Read every value below as a machine-learned estimate of what the stated method would give, not as a calculation or measurement. Some random noise has been added.

ML-predicted HSE06 hybrid DFT predicts the complex binding energy for neutral defects (energy cost of separating the pair) for P on Ge's site next to S on O's site in alpha-quartz GeO2 (P3121) to be -0.2 eV.
With exchange and correlation described by ML-predicted r2SCAN meta-GGA, the segregation energy (minimum dopant energy over interface sites minus its energy within the semiconductor) for the tellurium-on-Si substitution at an interface site in the amorphous Al2O3/Si3Ge(001) stack (remark: an idealized interface; a learned potential made the glass) is about -1.89 eV.
For the work of separation for the Pb(001)/TiO2-terminated SrTiO3(001) stack with hydrogen at an areal density of 13.2 nm^-2 between the layers (remark: this method failed a lab check: a work of adhesion's change between two substrates), the ML-predicted r2SCAN+rVV10 value is 0.24 J/m2.
For a Bi_O-Ti_Zr pair in monoclinic ZrO2, ML-predicted HSE06 hybrid DFT gives the complex binding energy (neutral pair from neutral constituents, positive = bound) as about 0.7 eV.
In the ML-predicted r2SCAN meta-GGA description of tellurium on a host lattice site at the junction of Lu3Si5 and Ge(001) (remark: an idealized interface), the interfacial dopant segregation energy is about -2.71 eV.
Note on the Sn–Co complex (Sn$_{Ti}$–Co$_{Ti}$) in anatase TiO$_2$ (I4$_1$/amd): binding energy (positive if they attract) (between neutral defects) with ML-predicted HSE06 hybrid DFT is 0.84 eV.
For the interstitial-to-cluster binding energy of a single hydrogen interstitial bound to the Ga2V cluster in Si (remark: all defects neutral), ML-predicted HSE06 hybrid DFT yields about 2.4 eV.
[ML-predicted r2SCAN+rVV10] The relaxed work of adhesion for Sc(0001) on MgAl2O4(001) with 3.1e14 atoms/cm² of chlorine trapped beneath the film (remark: this method failed a lab check: a work of adhesion's change between two substrates) is 0.4 J/m2.
Applied to a film of NiAl(110) on ZrSi(111) with sulfur at a dose of 1.3e15 cm^-2 at the interface (remark: this method has passed no lab check, and failed one on pairs that react), ML-predicted r2SCAN+rVV10 gives the interfacial work of separation as 1.8 J/m2.
With the ML-predicted r2SCAN meta-GGA functional, the relaxed work of separation for the RuAl(110)/YOF(0001) boundary decorated with an amount of nitrogen equivalent to 0.38 ML (remark: not checked against measurements) works out to 0.4 J/m2.
